Surrogate-model predictions

Task: estimate the ML-predicted r²SCAN+rVV10 result for Im-3m Cs(100) on P63mc CdS(10-10) (remark: this method failed a lab check: work of separation).
Answer: work of separation 0.61 J/m²

Task: estimate the ML-predicted r²SCAN+rVV10 result for the orthorhombic PtSi (100)/A15 Nb3Au (100) interface.
Answer: work of separation 4.07 J/m²